* BeCrO4 (I-4): ML-DFT-r2SCAN r2SCAN electronic dielectric constant 3.1
* FeRhAs2 (C2221, #20): ML-DFT-HSE06 estimated electronic band gap 0.0 eV
* SnSe2 (P-3m1), Se vacancy, in the growth that favours it most: ML-r2SCAN with HSE06 band edges (remark: further charges may be stable) defect formation energy at mid-gap 0.9 eV
* scandium sesquisulfide (Sc2S3) (Cc, #9), (010) surface: ML-r2SCAN+rVV10 surface energy γ 0.8 J m-2
* NaTaWN4 (Pmn21, #31): ML-DFT-r2SCAN formation enthalpy -0.8 eV/atom
* GaAs1−xPx (x = 0.125)/GaSb interface, pseudomorphic on InAs0.25P0.75(001): ML-HSE06 + SOC (remark: this method failed a lab check) conduction band discontinuity ΔEc (positive if higher in GaSb) 0.7 eV
* CsCuHfS3 (Imma, #74): ML-DFT-r2SCAN shear modulus μ 30 GPa
* LuCoB4 (P2/m, #10): ML-DFT-PBEsol ρ(300 K) 32 μΩ cm
* MgZn7Sn8As16 (P2/m, #10): ML-DFT-HSE06 estimated electronic band gap 0.6 eV
* Ba5Ti4Zn8Bi2Au3 (I4mm, #107): ML-DFT-r2SCAN estimated electronic band gap 0.0 eV
* Ca6Zn3Cu3Ge6Mo2O30 (C2/c, #15): ML-DFT-r2SCAN mh* 14 m₀
* Hf3MgPdO9 (R32, #155), temperature: 300: ML-DFT-r2SCAN isotopically pure average lattice thermal conductivity at 300 K (r2SCAN, BTE) 8 W/m-K